ML estimates for real and hypothetical materials (not first-principles results)

polar orthorhombic ZrO2(100)/AgLaOS(102) was studied in ML-r²SCAN+rVV10 (remark: this method failed a lab check), where its work of separation equals 1.25 J/m².
the Hf3Si2/CdSe(000-1) metal-semiconductor junction was studied in ML-r2SCAN meta-GGA, where its interface energy equals -0.05 J/m².